These calculated values have been blurred a little, so none is exact

Compound & Space group & Case & Functional & Remark & Result \\
\hline
InP & - & Si_In-V_P complex & approximate hybrid DFT (HSE06) & - & (2+/1+) CTL above the VBM 0.76 eV \\
2H-WS2 & P63/mmc & C on S's site next to Mo on W's site & approximate hybrid DFT (HSE06) & - & (1-/2-) CTL above the VBM 1.65 eV \\
sapphire (Al₂O₃) & - & La_Al-Zn_Al complex & approximate hybrid DFT (HSE06) & the host may rearrange around La_Al–Zn_Al(+2) & (2+/1+) CTL above the VBM 0.09 eV \\
monoclinic HfO₂ & P2₁/c, monoclinic & Mg_Hf-W_Hf complex & approximate hybrid DFT (HSE06) & - & (1-/2-) CTL above the VBM 3.9 eV \\
2H-MoS₂ & P6₃/mmc, hexagonal & V_Mo-V_Mo complex & approximate hybrid DFT (HSE06) & v_Mo–v_Mo(-1) can rearrange into a lower defect; v_Mo–v_Mo can rearrange into a lower defect; the host may rearrange around v_Mo–v_Mo(-1) & (1-/2-) CTL above the VBM 0.68 eV \\
monoclinic ZrO₂ & P2₁/c, monoclinic & Ti_Zr-Y_Zr complex & approximate hybrid DFT (HSE06) & - & (1-/2-) CTL above the VBM 3.36 eV \\
cubic Y₂O₃ & Ia3̄, cubic & F_O-V_O complex & approximate hybrid DFT (HSE06) & at or just beyond a band edge in HSE06 & (2-/3-) CTL above the VBM 5.48 eV \\
zinc-blende GaAs & F-43m & C on As's site next to Cu on Ga's site & approximate hybrid DFT (HSE06) & - & (1-/2-) CTL above the VBM 0.23 eV \\
GaN & - & In_Ga-P_N complex & approximate hybrid DFT (HSE06) & - & (1+/0) CTL above the VBM 0.18 eV \\
rhombohedral AlLaO₃ & - & F_O-N_O complex & approximate hybrid DFT (HSE06) & the host may rearrange around F_O–N_O(+3) & (4+/3+) CTL above the VBM 0.72 eV \\
ZnO & - & Cu_Zn-V_Zn complex & approximate hybrid DFT (HSE06) & - & (1+/0) CTL above the VBM 0.82 eV \\
AlN & - & Ge_Al-V_Al complex & approximate hybrid DFT (HSE06) & - & (1-/2-) CTL above the VBM 2.11 eV \\
anatase TiO₂ & I4₁/amd, tetragonal & Y_Ti-V_O complex & approximate hybrid DFT (HSE06) & Y_Ti–v_O(+1) is lower with its parts further apart & (2+/1+) CTL above the VBM 0.46 eV \\
alpha-quartz GeO₂ & - & F_O-V_Ge complex & approximate hybrid DFT (HSE06) & F_O–v_Ge(-3) may not be converged; F_O–v_Ge can rearrange into a lower defect & (1-/3-) CTL above the VBM 3.96 eV \\
InGaZnO4 & P2/m & Sn on In's site next to W on In's site, an ordered alloy & approximate hybrid DFT (HSE06) & - & (3+/2+) CTL above the VBM 2.11 eV \\
ZnTe & - & N_Te-Hᵢ complex & approximate hybrid DFT (HSE06) & the host may rearrange around N_Te–H_i(-2) & (0/2-) CTL above the VBM 2.17 eV \\
cubic Sc₂O₃ & - & Mg_Sc-N_O complex & approximate hybrid DFT (HSE06) & - & (2+/1+) CTL above the VBM 1.49 eV \\
hafnon (HfSiO₄) & - & P_Si & approximate hybrid DFT (HSE06) & some electrons of P_Si(-3) may be the host's own & (1-/3-) CTL above the VBM 6.84 eV \\
HfZrO4 & Pc & Ti on Hf's site next to Y on Zr's site, an ordered alloy & approximate hybrid DFT (HSE06) & - & (0/1-) CTL above the VBM 0.75 eV \\